Estimates, from a fitted model

Columns: ML-estimated Debye temperature θ_D [K]; ML-estimated highest phonon frequency [cm⁻¹]
Al0.202Hg0.808Co0.495Cu0.495 | 222 300
Mg<sub>2</sub>Ag<sub>3</sub>SbO<sub>6</sub> | 355 680
HoSi2Ag2 | 326 450
Ba<sub>2</sub>Co<sub>2</sub>CuAs<sub>2</sub>O<sub>2</sub> | 275 410
YBe<sub>13</sub> | 1009 860
Co<sub>6</sub>Hf<sub>6</sub>C | 304 450
Pb0.9Eu0.1Te | 165 53
TeP | 195 330
BaPdTl<sub>2</sub> (Pnma, orthorhombic) | 152 140
Nb<sub>0.2</sub>La<sub>0.8</sub> (Im-3m, cubic) | 154 130
Ba<sub>3</sub>Cr<sub>2</sub>(GeO<sub>4</sub>)<sub>3</sub> | 392 830
EuHg2W | 170 150
RbDyH<sub>2</sub>Se<sub>2</sub>SO<sub>9</sub> | 267 1800
SiS<sub>3</sub>Pd | 226 610
PdSe<sub>0.8</sub>S<sub>1.2</sub> | 227 420
YBi<sub>3</sub> | 127 120